ScAu/GaAs (001) was studied in ML-r²SCAN with HSE06 band edges (remark: this method failed a lab check), where its electron barrier equals 0.3 eV. TiC/Ge (110) was studied in ML-r²SCAN with HSE06 band edges (remark: this method failed a lab check), where its electron barrier equals 0.5 eV. RuO2 on SiGe(001) was studied in ML-r²SCAN with HSE06 band edges (remark: this method failed a lab check), where its electron barrier equals 0.7 eV. Within ML-r²SCAN with HSE06 band edges, Nb3Au2 on β-Ga2O3(-201) (remark: this method failed a lab check) is found to have an electron barrier of -0.1 eV. PdGa₅/BAs (001) was studied in ML-r²SCAN with HSE06 band edges (remark: this method failed a lab check), where its electron barrier equals 1.4 eV. ErS/AlGaN₂ (0001) was studied in ML-r²SCAN with HSE06 band edges (remark: this method failed a lab check; 4f levels left out), where its electron barrier equals 1.4 eV. ScCo/β-Ga₂O₃ (100) was studied in ML-r²SCAN with HSE06 band edges (remark: this method failed a lab check), where its electron barrier equals 0.0 eV. LaRh₂/BAs (001) was studied in ML-r²SCAN with HSE06 band edges (remark: this method failed a lab check), where its electron barrier equals 1.3 eV.